Estimates, from a fitted model

# ML-estimated bulk modulus [gigapascals]; ML-estimated tensile modulus [GPa]
NbCl3 (niobium trichloride): 23.3 38
Ti0.3Al0.89B1.7: 174 300
Eu(SiPt)2: 137 130
YP12O25: 28.6 48
Tl2GaAgO3: 41.4 42
Rh5Si4: 208 240
SmPS: 90 120
V2TiS2I4O19: 35.1 57
NaNb(SiO3)2: 105 140
TiCl: 39.6 63
Y0.2695Nb3In0.2695Te4: 75 90
Ga2Er2BaO7: 140 180
LuSbO4 [P2/c]: 164 170
CeGePd3: 105 110
Bi3.2P0.8: 36.9 42
RuH (ruthenium monohydride): 261 290